AuSc$_{2}$Se (R$\bar{3}$m, no. 166) was studied in ML-r²SCAN+rVV10, where its free-carrier plasma frequency equals 3.46 eV.

Ir$_{2}$GaAlB (P4/mmm, no. 123) was studied in ML-DFT (r2SCAN), where its free-carrier plasma frequency equals 4.84 eV.

Within ML-DFT (r2SCAN), CaSc6SnMo (R-3m) is found to have a free-carrier plasma frequency of 1.76 eV.

LuSc5Te6 (C2/m) was studied in ML-DFT (r2SCAN), where its free-carrier plasma frequency equals 4.17 eV.

GdMgGa (P$\bar{6}$2m, no. 189) was studied in ML-DFT (r2SCAN), where its free-carrier plasma frequency equals 1.18 eV.

Ca2Fe4Si2GePb (P21/c) was studied in ML-DFT (r2SCAN), where its free-carrier plasma frequency equals 1.78 eV.

Within ML-DFT (r2SCAN), Sr$_{3}$MoTe$_{5}$ (Amm2, no. 38) is found to have an unscreened plasma frequency ω$_{p}$ from the r²SCAN functional of 1.55 eV.

Within ML-DFT (r2SCAN), Ba$_{2}$PdAu$_{3}$In$_{4}$ (P1, no. 1) is found to have a free-carrier plasma frequency of 3.79 eV.

Within ML-DFT (r2SCAN), CaAlGe$_{3}$ (R$\bar{3}$m, no. 166) is found to have a free-carrier plasma frequency of 2.42 eV.

BaPd2InGe (P4/nmm) was studied in ML-DFT (r2SCAN), where its free-carrier plasma frequency equals 4.36 eV.

Pd$_{7}$PtCu$_{4}$ (P$\bar{1}$, no. 2) was studied in ML-DFT (r2SCAN), where its free-carrier plasma frequency equals 3.79 eV.

Within ML-DFT (r2SCAN), V$_{4}$SiGeMo$_{2}$ (P6$_{3}$mc, no. 186) is found to have a free-carrier plasma frequency of 3.02 eV.

Ta11SiGe3C3 (P1) was studied in ML-DFT (r2SCAN), where its free-carrier plasma frequency equals 2.58 eV.

Within ML-DFT (r2SCAN), Au$_{4}$Zn$_{2}$In (R$\bar{3}$m, no. 166) is found to have a free-carrier plasma frequency of 7.40 eV.

Within ML-DFT (r2SCAN), TiTlRuAl (I$\bar{4}$m2, no. 119) is found to have a free-carrier plasma frequency of 1.91 eV.

Within ML-DFT (r2SCAN), Pd$_{2}$Ir$_{2}$Zn (C2/c, no. 15) is found to have a free-carrier plasma frequency of 3.14 eV.

Lu$_{3}$Pd$_{8}$Sb$_{4}$ (Fm$\bar{3}$m, no. 225) was studied in ML-DFT (r2SCAN), where its free-carrier plasma frequency equals 2.68 eV.

YCo$_{6}$Zn$_{6}$ (Immm, no. 71) was studied in ML-DFT (r2SCAN), where its free-carrier plasma frequency equals 3.99 eV.

Ca$_{3}$Mn$_{3}$Pd$_{4}$ (Amm2, no. 38) was studied in ML-DFT (r2SCAN), where its free-carrier plasma frequency equals 2.49 eV.

La$_{4}$NiAg (F$\bar{4}$3m, no. 216) was studied in ML-DFT (r2SCAN), where its free-carrier plasma frequency equals 1.54 eV.

Within ML-DFT (r2SCAN), Ni$_{3}$Ga$_{2}$Se$_{2}$ (R$\bar{3}$m, no. 166) is found to have a free-carrier plasma frequency of 3.30 eV.

Within ML-r²SCAN+rVV10, La$_{5}$Se$_{5}$O$_{2}$ (C2/m, no. 12) is found to have a free-carrier plasma frequency of 1.45 eV.

Ca2MgTe (R-3m) was studied in ML-r²SCAN+rVV10, where its free-carrier plasma frequency equals 2.90 eV.

Fe$_{4}$NiGa (C2/m, no. 12) was studied in ML-DFT (r2SCAN), where its free-carrier plasma frequency equals 5.62 eV.